ML estimates for possibly hypothetical materials

When the Ni–Ta antisite pair in nickel tantalum oxide NiTa2O6 [No. 62] (charge: 0) is calculated with ML-r²SCAN, the defect formation energy E_form of a closely spaced antisite pair is 1.57 eV.

When the Ti–Ir antisite pair in Ti-Mn-Ir compound Ti4MnIr3 [No. 139] (charge: 0) is calculated with ML-r²SCAN, the defect formation energy E_form of a closely spaced antisite pair is 1.05 eV.

When the Gd–Si antisite pair in Gd2Si2O7 [No. 227] (charge: 0) is calculated with ML-r²SCAN, the defect formation energy E_form of a closely spaced antisite pair is 4.49 eV.

When Ra and Cu on each other's sites in RaCuGe4O10 [P4/ncc] (charge: 0) is calculated with ML-r²SCAN, the defect formation energy E_form of a closely spaced antisite pair is 3.32 eV.

We ran ML-r2SCAN+rVV10 on the Li–Al antisite pair in ordered LiAlTe1.2Se0.8 [No. 2] (charge: 0) and found that its defect formation energy E_form of a closely spaced antisite pair is 1.17 eV.

When the Mn–Co antisite pair in Mg-Mn-Co compound MgMnCo [No. 99] (charge: 0) is calculated with ML-r²SCAN, the defect formation energy E_form of a closely spaced antisite pair is 0.24 eV.

We ran ML-r²SCAN on Na and Cr on each other's sites in Na2ScCrS4 [P2/m] (charge: 0) and found that its defect formation energy E_form of a closely spaced antisite pair is 1.29 eV.

We ran ML-r2SCAN+rVV10 on the P–Ba antisite pair in barium phosphide Ba5P9 [No. 43] (charge: 0) and found that its defect formation energy E_form of a closely spaced antisite pair is 3.39 eV.